Estimated by a model fitted to DFT

According to ML-predicted DFT-HSE06, a Ca-on-Hf substitution next to a Mg-on-Hf substitution in ferroelectric orthorhombic hafnium dioxide has a binding energy (positive if they attract) (Ca_Hf(0) + Mg_Hf(0) → Ca_Hf–Mg_Hf(0)) of 1.32 eV.